tetragonal AlFeZn (space group #129) by ML-r2SCAN → C33 175 GPa
Hf3Zr3Al7Pd2Pt3 (space group R-3m) by ML-r2SCAN → C33 252 GPa
BaLa2Pb3 (space group Cmmm) by ML-r2SCAN → C33 68 GPa
Rb4Ca2Si3Ag3Pt4 (space group I4mm) by ML-r2SCAN → C33 45 GPa
orthorhombic RhSi3Y2 (space group #44) by ML-r2SCAN → C33 197 GPa
rhombohedral Be5ErMg3Ni8Zr (space group #160) by ML-r2SCAN → C33 216 GPa
monoclinic Rh2Tl5Zr4 (space group #10) by ML-r2SCAN → C33 150 GPa
orthorhombic Ca4GeSr3 (space group #25) by ML-r2SCAN → C33 28 GPa